Estimated by a model fitted to DFT

## monoclinic hafnium oxide, vacancy on the hafnium sublattice complexed with an aluminum-on-hafnium substitution (VHf–AlHf)
ML-HSE06 results
binding energy of the complex for (Al(Hf)–V(Hf))³⁻ from Al(Hf)⁻ + V(Hf)²⁻ (energy cost of separating the pair): 0.76 eV